Q: What does ML-hybrid DFT (HSE06) give for a missing hydrogen atom (VH) in Ca9H7MgNO4 (C2/c, #15) (remark: further charges may be stable)?
A: The transition level above valence band (0/-1) is 2.55 eV.